compound; symmetry; case; functional; remark; result
ZnAlAsSe; R3m; V_As; ML-r²SCAN with HSE06 band edges; further charges may be stable; acceptor ionization energy (-1/0) 1.4 eV
Hf2CuGe2 (310) surface; P4/mbm; -; ML-r2SCAN; -; WF 4.2 eV
Si–La–Ta–O glass (22.6 at.% Si, 8.6 at.% La, 3.1 at.% Ta and 65.8 at.% O); -; -; ML-HSE06; a learned potential made the glass; predicted band gap including tail states 5.6 eV
GaAs(100) contacted by WP2; -; -; ML-r²SCAN with HSE06 band edges; this method failed a lab check; barrier height ΦBn 0.7 eV
Ba3SrZn2Si4O14; Cm; -; ML-r2SCAN; -; optical dielectric constant 2.9
Li9Tl5Hg7Ir3; P3m1; -; ML-r2SCAN; -; orientation-averaged linear expansion coefficient α(300 K) 26 ppm/°C
Pb2SiS4 (111) surface; P21/c; from the bulk band edges; ML-r2SCAN; -; valence band maximum below the vacuum level 5.8 eV
RbLiSr3O4; Cm; -; ML-HSE06; -; predicted energy band gap 4.0 eV
NbN glass (atomic ratio Nb:N = 39:61, 2.982 g/cc); -; -; ML-r2SCAN; a learned potential made the glass; DC dielectric constant 20
Ba3Sb5P4Pd4Ru2; Immm; -; ML-r²SCAN+rVV10; -; predicted energy band gap 0.0 eV
Ca2Sb2O7; Aea2; -; ML-G0W0 from HSE06 with spin-orbit coupling; -; predicted energy band gap 4.7 eV
orthorhombic BiVO4; -; H_O, in the growth regime where the defect forms most readily; ML-r²SCAN with HSE06 band edges; further charges may be stable; defect formation energy at mid-gap 0.1 eV